# Learned estimates of DFT results for known or invented materials (not first-principles results)

calcium lanthanum nickel nitride (CaLaNiN) (space group Cmcm, orthorhombic) by ML-DFT-PBEsol → electrical resistivity at 300 K 49 μΩ·cm
Ta$_7$Si$_8$P$_8$W (space group P-6m2, hexagonal) by ML-DFT-PBEsol → electrical resistivity at 300 K 37.6 μΩ·cm
ZnIr$_4$ intermetallic (space group Pm-3n, cubic) by ML-DFT (r2SCAN) → electrical resistivity at 300 K 29.3 μΩ·cm
Sc$_6$Si$_2$N$_7$ (space group I4mm, tetragonal) by ML-DFT (r2SCAN) → electrical resistivity at 300 K 26.6 μΩ·cm